Machine-learning estimates, not calculations

the Pnma Pt2Ge3(201)/I4/m Nb5Se4(100) interface was studied in estimated r2SCAN+rVV10, where its separation work equals 1.5 J/m2.